Estimates from a network trained on simulations (not calculations)

[ML-r2SCAN] Ca1 O3 Ti1 in No. 33, (010) surface plane, from the bulk band edges: ionization potential (IP) = 6.77 eV
[ML-HSE06] Al1 F1 O4 Sr3 in No. 62, (111) surface plane, from the bulk band edges: ionization potential (IP) = 4.69 eV
[ML-HSE06] Cl2 I4 Tl2 Zr1 in No. 12, (201) surface plane, from the bulk band edges: ionization potential (IP) = 6.59 eV
[ML-r2SCAN+U] Mo2 O7 Y2 in No. 88, (001) surface plane, from the bulk band edges: ionization potential (IP) = 4.04 eV
[ML-r2SCAN+rVV10] Ge1 Te1 in No. 36, (150) surface plane, from the bulk band edges: ionization potential (IP) = 4.68 eV
[ML-r2SCAN+rVV10] As30 Fr1 K1 in No. 2, (11̄1) surface plane, from the bulk band edges: ionization potential (IP) = 4.61 eV
[ML-r2SCAN] O8 Sn3 Sr2 in No. 12, (100) surface plane, from the bulk band edges: ionization potential (IP) = 3.62 eV
[ML-r2SCAN] BeAl4O7 in C2/c, (31-1) surface, from the bulk band edges: ionization potential (IP) = 7.89 eV
[ML-r2SCAN] Mg24TeMo7O48 in P-1, (001) surface, from the bulk band edges: ionization potential (IP) = 7.12 eV
[ML-HSE06] Cd1 Mn6 O19 Si3 in No. 86, (101) surface plane, from the bulk band edges: ionization potential (IP) = 8.18 eV
[ML-HSE06] Al1 Nd1 O3 in No. 62, (010) surface plane, from the bulk band edges (remark: 4f levels left out): ionization potential (IP) = 5.98 eV
[ML-r2SCAN] LaFe6As4P13 in P3, (10-12) surface, from the bulk band edges: ionization potential (IP) = 4.97 eV
[ML-r2SCAN] Au1 La1 O3 in No. 14, (010) surface plane, from the bulk band edges: ionization potential (IP) = 5.84 eV
[ML-r2SCAN] Cs2MgHF3 in Immm, (100) surface, from the bulk band edges: ionization potential (IP) = 4.06 eV
[ML-r2SCAN+rVV10] Ag1 Ba1 Se3 Y1 in No. 63, (001) surface plane, from the bulk band edges: ionization potential (IP) = 4.69 eV
[ML-HSE06] Cs3TaO4 in Pnma, (121) surface, from the bulk band edges: ionization potential (IP) = 5.31 eV
[ML-r2SCAN] Al1 Bi1 Ca2 Ge6 O18 in No. 59, (001) surface plane, from the bulk band edges: ionization potential (IP) = 7.18 eV
[ML-r2SCAN] Ag1 Al3 As2 O2 in No. 115, (114) surface plane, from the bulk band edges: ionization potential (IP) = 5.21 eV
[ML-HSE06] Be1 Ni1 O4 Zn2 in No. 121, (102) surface plane, from the bulk band edges: ionization potential (IP) = 6.47 eV
[ML-HSE06] Hg1 Te4 Zn3 in No. 121, (102) surface plane, from the bulk band edges: ionization potential (IP) = 5.52 eV
[ML-HSE06] H₉C₇N₃ in No. 82, (110) surface plane, from the bulk band edges: ionization potential (IP) = 6.55 eV
[ML-r2SCAN] Ba1 O9 Si3 Ti1 in No. 188, (112̄0) surface plane, from the bulk band edges: ionization potential (IP) = 8.32 eV
[ML-r2SCAN] YPO4 in Cmcm, (010) surface, from the bulk band edges: ionization potential (IP) = 8.02 eV
[ML-r2SCAN+rVV10] O2 S1 in No. 19, (011) surface plane, from the bulk band edges: ionization potential (IP) = 8.11 eV
[ML-HSE06] Bi1 La1 Pd1 in No. 216, (110) surface plane, from the bulk band edges: ionization potential (IP) = 3.43 eV
[ML-r2SCAN+U] Mn1 O3 Ra2 in No. 15, (101̄) surface plane, from the bulk band edges: ionization potential (IP) = 2.57 eV
[ML-HSE06] Co1 F6 Na1 Rh1 in No. 149, (21̄1̄2) surface plane, from the bulk band edges: ionization potential (IP) = 7.70 eV
[ML-r2SCAN+U] Am1 Cr4 La3 O12 in No. 6, (001) surface plane, from the bulk band edges: ionization potential (IP) = 4.06 eV
[ML-r2SCAN] Ba16 Ce7 O48 Pd8 Th1 in No. 4, (301) surface plane, from the bulk band edges: ionization potential (IP) = 4.90 eV
[ML-HSE06] Sr2Hf3ZrTiO12 in P-1, (001) surface, from the bulk band edges: ionization potential (IP) = 6.17 eV
[ML-HSE06] Cr1 O4 V1 in No. 63, (112) surface plane, from the bulk band edges: ionization potential (IP) = 8.35 eV
[ML-HSE06] BaCo2V2O8 in I41/acd, (101) surface, from the bulk band edges: ionization potential (IP) = 6.65 eV